Machine-learning estimates, not calculations

At the ML-estimated hybrid DFT (HSE06) level, Sn on Hf's site next to interstitial Ni in monoclinic HfO2 [P21/c] (remark: shallow levels aren't counted) shows an E(3+/2+) - E_VBM of 1 eV.